Output of a DFT surrogate (not calculations)

* LiAl2TaO6 [R3]: ML-r2SCAN meta-GGA bulk modulus 195 GPa
* monolayer MoSi2N4 on Nb2CS2: ML-r2SCAN+rVV10 with HSE06 band edges (remark: this method failed a lab check) ΦBn 1.90 eV
* amorphous Si46B31Al23 oxide: ML-r2SCAN+rVV10 (remark: a learned potential made the glass) material density 2.21 g/cm3
* trigonal Ga2MoO8Sn [P3, no. 143]: ML-r2SCAN meta-GGA bulk modulus 134 GPa
* PdBi2/single-layer ZrSe2 junction: ML-r2SCAN+rVV10 work per unit area to rigidly separate the interface 0.46 J m-2
* tetragonal GaO6Sr2Ta [I4/m, no. 87], point defect Li_{Sr}: an ML model of the study of a defect (r2SCAN, against HSE06's band edges, with one trapped carrier's self-interaction removed) (remark: further charges may be stable) mid-gap defect formation energy in the most favourable chemical-potential limit 0.42 eV
* amorphous Al79Ga21 oxynitride with 12% N: an ML model of a learned potential mass density ρm 3.27 g/cm3
* cubic ZnTe(100) deposited on tetragonal CuGaS2(101): ML-r2SCAN+rVV10 with HSE06 band edges valence-band offset (ZnTe minus CuGaS2) 0.48 eV